Machine-learning estimates, not calculations

crystal  symmetry  case  functional  result
α-Al2O3  -  phosphorus in place of one oxygen atom paired with an Al_i interstitial  surrogate HSE06  binding energy (positive if they attract) (P_O(+3) + Al_i(+3) → P_O–Al_i(+6)) -1.87 eV
bulk hexagonal BN  -  F_i-N_i pair  ML-predicted HSE06  binding energy for E_F pinned at the valence band's top 1.88 eV
cubic Y2O3  Ia-3  C_Y-C_Y pair  ML-HSE06  stabilization energy of the pair in C_Y(+1) + C_Y(+2) → C_Y–C_Y(+3) 1.6 eV
3C-SiC  F-43m  single Pt atom replacing C with Cu at an interstitial site as its nearest neighbour  surrogate HSE06  binding energy (attraction positive) for Pt_C(+1) + Cu_i(+1) → Pt_C–Cu_i(+2) 0.23 eV
monoclinic HfO2  -  Y on Hf's site next to a vacancy of Hf  surrogate HSE06  neutral-state association energy 0.96 eV
diamond  -  O_C-Cr_i pair  ML-predicted HSE06  defect-pair binding energy for O_C(-1) + Cr_i(0) → O_C–Cr_i(-1) 5.66 eV
wurtzite AlN  -  P on Al's site next to Si on Al's site  ML-HSE06  complex binding energy for total charge +3 -1.13 eV
crystalline InGaZnO4, with Ga and Zn ordered in rows  -  substitutional W on the Zn site immediately neighbouring Hf at a site normally held by In  estimated HSE06  binding energy, neutral complex from neutral partners -0.2 eV
bulk 2H-WS2  -  interstitial Fe beside substitutional Cl on the S sublattice  ML-estimated HSE06  energy gain upon Cl_S(0) + Fe_i(0) → Cl_S–Fe_i(0) 0.32 eV
diamond cubic Si  Fd-3m  Lu_Si-Zn_Si complex  ML-predicted HSE06  binding energy (attraction positive) for Lu_Si(+1) + Zn_Si(0) → Lu_Si–Zn_Si(+1) 1.83 eV
wurtzite GaN  -  La_Ga-Cu_i complex  estimated HSE06  binding energy with the Fermi level at the conduction band's bottom 0.44 eV
rock-salt MgO  -  Be_i defect and an extra Cl atom between lattice sites side by side  ML-estimated HSE06  binding energy (positive if they attract) (Be_i(+2) + Cl_i(-1) → Be_i–Cl_i(+1)) 1.67 eV
2H-MoS2  P63/mmc  first-neighbour pair formed by a single N interstitial and a vacant Mo site  estimated HSE06  binding energy (attraction positive) for v_Mo(-1) + N_i(+1) → v_Mo–N_i(0) 2.07 eV
Hf0.5Zr0.5O2 in hafnia's polar orthorhombic form, with Hf and Zr in alternate (001) planes  -  In_Zr-Sr_Hf complex  ML-predicted HSE06  binding energy associated with In_Zr(-1) + Sr_Hf(+1) → In_Zr–Sr_Hf(0) 0.56 eV
bixbyite Sc2O3  -  Mo_Sc-Cu_i pair  ML-HSE06  binding energy (attraction positive) for Mo_Sc(-1) + Cu_i(+1) → Mo_Sc–Cu_i(0) 1.1 eV
low quartz (SiO2)  -  Zn_Si substitution beside Ga on the Si site  ML-estimated HSE06  reaction energy gain for Ga_Si(-1) + Zn_Si(0) → Ga_Si–Zn_Si(-1) 0.87 eV
m-ZrO2  -  Ba_Zr-F_i pair  ML-HSE06  binding energy (attraction positive) for Ba_Zr(0) + F_i(0) → Ba_Zr–F_i(0) 1.53 eV
wurtzite ZnO  -  Si_Zn substitution next to an extra, interstitial F atom  estimated HSE06  reaction energy gain for Si_Zn(+2) + F_i(-1) → Si_Zn–F_i(+1) 1.07 eV
zinc-blende ZnSe  -  F at a Se site beside Al substituting for Zn  ML-predicted HSE06  binding energy of the 0 complex 0.89 eV
bulk 2H-WSe2  -  interstitial Li beside Cd on the W site  estimated HSE06  defect-pair binding energy for Cd_W(-1) + Li_i(+1) → Cd_W–Li_i(0) 0.59 eV
β-Si3N4  -  As on N's site next to a vacancy of N  ML-estimated HSE06  stabilization energy of the pair in As_N(0) + v_N(-2) → As_N–v_N(-2) 1.59 eV
cuprite Cu2O  -  C at a Cu site paired with Ge on the Cu site  surrogate HSE06  binding energy for C_Cu(0) + Ge_Cu(+1) → C_Cu–Ge_Cu(+1) 0.44 eV
beta-Ga2O3  C2/m  complex of Nb in place of one Ga atom and Ta at a Ga site  ML-predicted HSE06  complex binding energy with E_F at mid-gap -1.21 eV
litharge-type SnO  -  H interstitial directly beside an interstitial Cr atom  ML-estimated HSE06  binding energy, neutral complex from neutral partners 0.54 eV
zinc-blende AlAs  F-43m  Ca_Al-W_Al complex  ML-HSE06  energy gain upon Ca_Al(-1) + W_Al(+2) → Ca_Al–W_Al(+1) 0.79 eV
hafnon, HfSiO4  -  one Zr atom in place of a host Hf atom with the Al_Si substitutional defect as its nearest neighbour  estimated HSE06  binding energy for E_F pinned at mid-gap 0.07 eV
hexagonal La2O3  P-3m1  Si on O's site next to interstitial H  surrogate HSE06  binding energy associated with Si_O(0) + H_i(-1) → Si_O–H_i(-1) 1.2 eV
sinoite (Si2N2O)  -  Ta in place of one Si atom paired with substitutional Ti on the Si sublattice  ML-HSE06  binding energy when E_F lies at mid-gap 0.31 eV
germanium  -  Cr at an interstitial site as a nearest neighbour of a single P atom replacing Ge  ML-predicted HSE06  binding energy (positive if they attract) (P_Ge(+1) + Cr_i(+1) → P_Ge–Cr_i(+2)) -0.19 eV
c-In2O3  -  Al_In substitutional defect adjacent to the Mo-on-In substitution  ML-predicted HSE06  stabilization energy of the pair in Al_In(0) + Mo_In(+3) → Al_In–Mo_In(+3) 0.2 eV
quartz-type GeO2  -  Ti_Ge-Li_i complex  surrogate HSE06  binding energy (positive if they attract) (Ti_Ge(0) + Li_i(-1) → Ti_Ge–Li_i(-1)) 0.51 eV